## P63/mmc C(0001) on I4/mmm Mn3Ga(001)
ML-r²SCAN+rVV10 results
remark: this method failed a lab check
interface separation energy: 0.7 J m-2

## Cu3Al(100) deposited on HgI2(001)
ML-r²SCAN+rVV10 results
remark: this method failed a lab check
interface separation energy: 0.5 J m-2

## P42/mnm IrO2(101) on Fm-3m SrTe(100)
ML-r²SCAN+rVV10 results
remark: this method failed a lab check
interface separation energy: 1.2 J m-2

## P-3m1 BaMg2As2(0001) on Pnma GeS(100)
ML-r²SCAN+rVV10 results
remark: this method failed a lab check
interface separation energy: 0.6 J m-2

## Ni3Ge(100) deposited on Sm2O2S(01-11)
ML-r²SCAN+rVV10 results
remark: this method failed a lab check
interface separation energy: 1.7 J m-2

## Fm-3m Rh(100) on Fm-3m PbS(111)
ML-r²SCAN+rVV10 results
remark: this method failed a lab check
interface separation energy: 1.9 J m-2

## BiFeO3(11-20) deposited on ε-GaSe(0001)
ML-r²SCAN+rVV10 results
remark: this method failed a lab check
interface separation energy: 0.3 J m-2

## K3OI(110) deposited on Cu(100), fit 2
ML-r²SCAN+rVV10 results
remark: this method failed a lab check
interface separation energy: 0.4 J m-2